Predictions of a model fitted to DFT for real and hypothetical materials:

[ML-r2SCAN+rVV10] Ra₄SrSe₅ (Immm): highest LO phonon frequency at Γ = 170 cm⁻¹
[ML-r2SCAN] Gd₂Ga₄O₉ (P1̄): highest LO phonon frequency at Γ = 802 cm⁻¹
[ML-r2SCAN] Sn2O(PO4)2 (C2/m): highest LO phonon frequency at Γ = 1255 cm⁻¹
[ML-r2SCAN] Na₂InAlSe₄ (I4̄): highest LO phonon frequency at Γ = 377 cm⁻¹